a-Tm$_{0.9}$Hf$_{0.1}$O$_{1.55}$ on top of GaAs by ML-r²SCAN with hybrid band edges (remark: a learned potential made the glass; this method failed a lab check; 4f levels left out) => conduction band offset of Tm$_{0.9}$Hf$_{0.1}$O$_{1.55}$ with respect to GaAs 1.9 eV
SrPd$_{2}$Se$_{3}$ (space group P2$_{1}$/c) by ML-DFT-HSE06 => estimated energy gap 1.1 eV
In$_{15}$B$_{2}$As$_{15}$S$_{62}$F$_{2}$ (space group P1) by ML-DFT-HSE06 => estimated energy gap 2.6 eV
CaLaGa$_{2}$Pt (space group P-1) by ML-DFT-r2SCAN => formation enthalpy -0.9 eV per atom
magnesium dititanate (MgTi$_{2}$O$_{5}$) (space group Pmmn) by ML-r²SCAN+U => shear elastic modulus 58 GPa
Ir (111) on top of Ca-terminated CaSnO$_{3}$ (010) by ML-r²SCAN+rVV10 (remark: this method failed a lab check) => interface separation energy 1.1 J/m2
Zn(0001) on Ga2O3(11−20) (corundum structure) by ML-r²SCAN+rVV10 with HSE06 band edges => electron barrier height 0.2 eV
Ag(In) alloy at 450 K by ML-DFT-r2SCAN => free energy of grain boundary segregation -0.1 eV